Rough figures, taken from calculations and perturbed at random

With approximate DFT-HSE06, we obtain for an As_N-Ge_Ga pair in wurtzite GaN (P6₃mc, hexagonal) an association energy for neutral defects (energy cost of separating the pair) of 0.2 eV.
Calculations on Ta on Hf's site next to Y on Hf's site in HfZrO4 (Pc) (an ordered alloy) with approximate DFT-HSE06 yield an association energy for neutral defects (energy cost of separating the pair) of 4.1 eV.
Calculations on N on O's site next to N on O's site in rutile GeO2 (P42/mnm) with approximate DFT-HSE06 yield an association energy for N_O[0] + N_O[2+] -> (N_O-N_O)[2+] (energy cost of separating the pair) of 2.38 eV.
Calculations on a Si_Hf-Ti_Hf pair in monoclinic HfO₂ with approximate DFT-HSE06 yield a (+/0) defect level above the top of the valence band of 0.49 eV.